Throughout this document, values are a machine-learned model's estimates of what the named functional would produce, not calculations or measurements. Some random noise has been added.

For a film of Pd (001) on PbF2 (111) with 1.3e15 chlorine atoms per square centimetre at the interface (remark: this method failed a lab check: a work of adhesion's change between two substrates), the work of separation after relaxation at the ML-predicted r2SCAN+rVV10 level of theory is about 0.7 J/m^2.
Applied to Os (0001) deposited over 6.2 silicon atoms per square nanometre on C54-structured TiSi2 (010) (remark: not checked against measurements), ML-predicted r2SCAN gives the interfacial work of separation (both surfaces relaxed, impurity retained by the one that binds it more strongly) as 3.02 J/m^2.
For the W (110)/B-terminated Mo2B (001) boundary decorated with fluorine at a dose of 9.8e14 cm^-2 (remark: this method has passed no lab check, and failed one on pairs that react), the work of adhesion (energy per area to part the interface into relaxed surfaces, leaving the impurity where the energy is lower) at the ML-predicted r2SCAN+rVV10 level of theory is 0.56 J/m^2.
The ML-predicted r2SCAN+rVV10 value of the film-substrate work of separation (including relaxation, with the impurity remaining on the surface where it is more stable) for Rh (111)/O-terminated PtCoO2 (0001) with a sheet density of 1.0e15 nitrogen atoms per cm² between film and substrate (remark: this method has passed no lab check, and failed one on pairs that react) is 0.8 J/m^2.
Note on the Al3Sc (111)-on-ZrC (001) interface carrying manganese at 6.8 atoms per nm² (remark: this method has passed no lab check, and failed one on pairs that react): relaxed work of adhesion with ML-predicted r2SCAN+rVV10 is 3.3 J/m^2.
As for a layer of Sc (0001) on a substrate of B-terminated ZrB2 (0001) with oxygen at a dose of 1.2e15 cm^-2 sandwiched between them (remark: this method has passed no lab check, and failed one on pairs that react), the relaxed work of separation (impurity left on the energetically preferred surface) with ML-predicted r2SCAN+rVV10 comes out at 7.10 J/m^2.
Note on Nb2O5 (111) coated with TiN (001), with 6.9e14 atoms/cm² of chlorine at the boundary (remark: this method failed a lab check: a work of adhesion's change between two substrates): relaxed film-substrate work of separation with ML-predicted r2SCAN+rVV10 is 0.3 J/m^2.
The entry for the TiN (001)/baddeleyite-structured ZrO2 (-111) interface after the addition of a sheet density of 2.3e14 fluorine atoms per cm² (remark: this method failed a lab check: a work of adhesion's change between two substrates) records the ML-predicted r2SCAN+rVV10 work of separation as 1.4 J/m^2.
Turning to an overlayer of W (110) on HfN (110) with an amount of hydrogen equivalent to 1/3 ML at the buried interface (remark: this method has passed no lab check, and failed one on pairs that react), the ML-predicted r2SCAN+rVV10 relaxed separation energy per unit area amounts to about 3.1 J/m^2.
In the case of Cr (110) on Ta2O5 (111) with silicon at 0.56 monolayer coverage trapped beneath the film (remark: not checked against measurements), the film-substrate work of separation (including relaxation, with the impurity remaining on the surface where it is more stable) from ML-predicted r2SCAN is 0.9 J/m^2.
The entry for CuAu (101) on Ru-terminated RuSi (111) with chlorine at 0.81 monolayer coverage between them (remark: this method has passed no lab check, and failed one on pairs that react) records the ML-predicted r2SCAN+rVV10 relaxed interfacial work of separation as 1.8 J/m^2.
Entry for Cu (111) on Y2O3 (110) with boron impurities at 6.3e14 cm⁻² trapped beneath the film (remark: this method failed a lab check: a work of adhesion's change between two substrates): ML-predicted r2SCAN+rVV10 relaxed work of adhesion = 2.3 J/m^2.
The relaxed work of adhesion for YB6 (111) covered first with 9.5 atoms of fluorine per square nanometre and then with Sb (0001) (remark: not checked against measurements), according to ML-predicted r2SCAN, is 0.0 J/m^2.
